Values estimated by a neural network

Calculations on B/Cu site exchange in tetragonal Cu2InBS4 (I-4, tetragonal) (charge: 0) with ML-r²SCAN+rVV10 yield an energy required to interchange two atoms on nearby lattice sites of 2.3 eV.